These calculated values have been blurred a little, so none is exact.

Question: For the hafnium–magnesium complex (Hf_Al–Mg_Al) in rhombohedral lanthanum aluminate, what is the association energy (neutral defects, positive if bound) in approximate hybrid DFT (HSE06)? Answer: 4.83 eV.
Using approximate hybrid DFT (HSE06), we find that the association energy (neutral defects, positive if bound) for N on O's site next to Si on Hf's site in HfZrO4 (Pc, an ordered alloy) is about 0.72 eV.
The association energy (neutral defects, positive if bound) that approximate hybrid DFT (HSE06) assigns to Ge on Al's site next to La on Al's site in α-Al2O3 (R-3c) is -0.29 eV.
For the carbon–hydrogen complex (C_Si–H_i) in alpha-quartz silica, the approximate hybrid DFT (HSE06) association energy (neutral defects, positive if bound) is about 1.19 eV.
Approximate hybrid DFT (HSE06) association energy (neutral defects, positive if bound) for interstitial H next to interstitial H in cubic Y2O3 (Ia-3): about 4.60 eV.
As for the silicon–oxygen complex (Si_Ge–O_i) in diamond-cubic germanium (Fd-3m, No. 227), the association energy (neutral defects, positive if bound) with approximate hybrid DFT (HSE06) comes out at 1.31 eV.
System: the phosphorus–oxygen complex (P_Si–O_i) in β-silicon nitride (P6_3/m, No. 176); functional: approximate hybrid DFT (HSE06); association energy (neutral defects, positive if bound): about 3.6 eV.
For a system consisting of B on C's site next to Si on C's site in 4H-SiC (P63mc), the approximate hybrid DFT (HSE06) association energy (neutral defects, positive if bound) is about 0.94 eV.
Within the approximate hybrid DFT (HSE06) approximation, the association energy (neutral defects, positive if bound) for the gallium–antimony complex (Ga_Si–Sb_Si) in zinc-blende SiGe (an ordered alloy) takes the value about 1.65 eV.
The approximate hybrid DFT (HSE06) value of the association energy (neutral defects, positive if bound) for the chlorine–gallium complex (Cl_O–Ga_Zr) in monoclinic zirconia is 5.77 eV.
What does approximate hybrid DFT (HSE06) give for the association energy (neutral defects, positive if bound) of the silicon–zirconium complex (Si_In–Zr_In) in bixbyite indium oxide? about -0.2 eV.
